Machine-learning estimates, not calculations

Formula  Space group  Case  Functional  Remark  E(-1/-2) − E_VBM [eV]
HfZrO4  Pc  Cd_Hf substitutional defect and one Zn atom in place of a host Zr atom on neighbouring sites, an ordered alloy  ML-estimated HSE06  shallow levels aren't counted  1.23